Estimated by a model fitted to DFT

| formula | space group | system | functional | remark | result |
|---|---|---|---|---|---|
| baddeleyite-type HfO<sub>2</sub> | - | Hf vacancy paired with a Ni interstitial | surrogate HSE | shallow levels aren't counted | (2+/+) CTL above the VBM 0.94 eV |
| CuAu-I ordered InGaAs2 | P-4m2 | Hf on Ga's site next to Li on In's site, an ordered alloy | surrogate HSE | - | E<sub>b</sub> (Hf<sub>Ga</sub><sup>+</sup> + Li<sub>In</sub><sup>2-</sup> ⇌ (Hf<sub>Ga</sub>-Li<sub>In</sub>)<sup>-</sup>, positive if bound) 0.61 eV |
| wurtzite AlN | - | Zn-on-Al substitution paired with a Zn-on-Al substitution | ML-predicted HSE | shallow levels aren't counted | (+/0) CTL above the VBM 0.15 eV |
| CoSi2 | Fm-3m | W migration by the vacancy mechanism, fluorite-type, on Si's site, paired with a vacancy of Si | surrogate r²SCAN | - | migration barrier 2.35 eV |